Hf6Al2Te (Fm-3m) by ML-r²SCAN => energy of the lowest plasmon mode 17 eV
IrSrGe (Pnma, no. 62) by ML-r²SCAN => energy of the lowest plasmon mode 14 eV
In2Sn8Sb (P4/mmm, no. 123) by ML-r²SCAN => energy of the lowest plasmon mode 13 eV
IrKTe3 (P21/m, no. 11) by ML-r2SCAN+rVV10 => energy of the lowest plasmon mode 15 eV
Cu4Pr3Ge4 (I-42d, no. 122) by ML-r²SCAN => energy of the lowest plasmon mode 14 eV
CaZnIn4Au4 (P21/m) by ML-r²SCAN => energy of the lowest plasmon mode 11 eV
AuNiSrP2 (I-4m2, no. 119) by ML-r²SCAN => energy of the lowest plasmon mode 16 eV
ZnCu4Hf5 (P4/mmm, no. 123) by ML-r²SCAN => energy of the lowest plasmon mode 15 eV
Co2Au3Ti (Fmm2, no. 42) by ML-r²SCAN => energy of the lowest plasmon mode 12 eV
In2PdHf (P4/mmm, no. 123) by ML-r²SCAN => energy of the lowest plasmon mode 13 eV
Pt3S4 (R-3m, no. 166) by ML-r2SCAN+rVV10 => energy of the lowest plasmon mode 22 eV
La3Cu2P6Pd (Imm2, no. 44) by ML-r²SCAN => energy of the lowest plasmon mode 15 eV
ScGeSe (I4/mmm, no. 139) by ML-r²SCAN => energy of the lowest plasmon mode 18 eV
Bi3Cu2Mg8 (Cmmm, no. 65) by ML-r²SCAN => energy of the lowest plasmon mode 12 eV
Y2Ni4Cu (R-3m) by ML-r²SCAN => energy of the lowest plasmon mode 12 eV
HfH2SiB (I4mm, no. 107) by ML-r²SCAN => energy of the lowest plasmon mode 18 eV